Estimates, from a fitted model

Each compound, then its ML-estimated band-gap energy [eV]
W3I7 | 1.58
CsPrW2O8 | 4.01
monoclinic SnH3C2S0.9O0.1N3Cl2 (P21/c, monoclinic) | 3.32
Ho0.6Bi1.4Se3 | 0.49
K2HgSnO4 | 2.93
K2PdI2F4 | 1.63
YTi0.02V0.98O4 | 3.72
Pd3S8V2 | 1.35